# Learned estimates of DFT results (not calculations)

When NaCuGaF6 (P21/c) is calculated with ML-HSE06, the estimated VBM–CBM gap is 4.80 eV.